Neural-network predictions for possibly hypothetical materials (not first-principles results)

* Sr2AgZn [Fm-3m]: ML-DFT-r2SCAN imaginary permittivity ε″ at 633 nm 5.8
* Sc2Rh5InGe2 [P4/mbm]: ML-DFT-r2SCAN imaginary permittivity ε″ at 633 nm 17.8
* CuAuPt3 [P21/m]: ML-DFT-r2SCAN imaginary permittivity ε″ at 633 nm 21.9
* Sr2AgMo2 [C2/m]: ML-DFT-r2SCAN imaginary permittivity ε″ at 633 nm 17.1
* Ta3NbMo4 [P4/mmm]: ML-DFT-r2SCAN imaginary permittivity ε″ at 633 nm 18.0
* TiV2Zn3Cu3Si3 [Pmmm]: ML-DFT-r2SCAN imaginary permittivity ε″ at 633 nm 20.5
* Gd2RuAl [P4/mmm]: ML-DFT-r2SCAN imaginary permittivity ε″ at 633 nm 20.9
* Mn5Al4Cu [Cmmm]: ML-DFT-r2SCAN imaginary permittivity ε″ at 633 nm 18.0
* Cu2PO5 [Cm]: ML-r²SCAN+rVV10 imaginary permittivity ε″ at 633 nm 4.1
* YCoTe4 [I4/mmm]: ML-DFT-r2SCAN imaginary permittivity ε″ at 633 nm 10.7
* Mg12Zn2InTe2Pd4 [I4/mmm]: ML-DFT-r2SCAN imaginary permittivity ε″ at 633 nm 17.4
* BaCaSnSi [Amm2]: ML-DFT-r2SCAN imaginary permittivity ε″ at 633 nm 11.9
* Y3RhCa2Hg3 [P-62m]: ML-DFT-r2SCAN imaginary permittivity ε″ at 633 nm 13.0
* La2Y3Ga3Co6Au6 [P4mm]: ML-DFT-r2SCAN imaginary permittivity ε″ at 633 nm 18.5
* Ti7Fe17Ge8 [Fm-3m]: ML-DFT-r2SCAN imaginary permittivity ε″ at 633 nm 28.1
* Sc6Rh2Zn [Immm]: ML-DFT-r2SCAN imaginary permittivity ε″ at 633 nm 19.0
* Ti4AuC2Se [P-6m2]: ML-DFT-r2SCAN imaginary permittivity ε″ at 633 nm 15.3
* RuInTe [F-43m]: ML-DFT-r2SCAN imaginary permittivity ε″ at 633 nm 14.9
* Zr2OsAl3 [P63/mmc]: ML-DFT-r2SCAN imaginary permittivity ε″ at 633 nm 21.9
* Sc3Pd4Ag [I4/mmm]: ML-DFT-r2SCAN imaginary permittivity ε″ at 633 nm 8.4
* ZrPd6Au5 [Cmmm]: ML-DFT-r2SCAN imaginary permittivity ε″ at 633 nm 25.8
* Sr3Al7Au2 [R-3m]: ML-DFT-r2SCAN imaginary permittivity ε″ at 633 nm 19.3
* La3Ni7Ba2 [R-3m]: ML-DFT-r2SCAN imaginary permittivity ε″ at 633 nm 20.5
* NbNiIn [P-62m]: ML-DFT-r2SCAN imaginary permittivity ε″ at 633 nm 25.9
* Y4BiSi2Se [P2/m]: ML-r²SCAN+rVV10 imaginary permittivity ε″ at 633 nm 11.4
* Er2AlCoB [P-62m]: ML-DFT-r2SCAN imaginary permittivity ε″ at 633 nm 18.9
* MgZn2Rh2 [I4/mmm]: ML-DFT-r2SCAN imaginary permittivity ε″ at 633 nm 17.8
* Pt4Ni2In5 [P2/m]: ML-DFT-r2SCAN imaginary permittivity ε″ at 633 nm 15.4
* ZrTiZn7CrGa [P4/mmm]: ML-DFT-r2SCAN imaginary permittivity ε″ at 633 nm 21.3
* HfTa3Si2 [Fmm2]: ML-DFT-r2SCAN imaginary permittivity ε″ at 633 nm 22.3
* ErNiGe2 [Cmcm]: ML-DFT-r2SCAN imaginary permittivity ε″ at 633 nm 16.8
* Sc3Pt [Pnma]: ML-DFT-r2SCAN imaginary permittivity ε″ at 633 nm 18.5